Surrogate-model predictions

monoclinic HfO2, La on the Hf site next to a vacancy on the Hf site by ML-HSE06 => binding energy, neutral complex from neutral partners 1.35 eV
4H-SiC, first-neighbour pair formed by a single P atom replacing Si and interstitial Cl by ML-estimated HSE06 => energy lowering upon pairing, P_Si(+1) + Cl_i(+1) → P_Si–Cl_i(+2) -0.32 eV
sapphire (Al2O3), tin replacing an aluminum atom paired with an extra, interstitial lithium atom by ML-HSE06 => binding energy in the neutral charge state 3.23 eV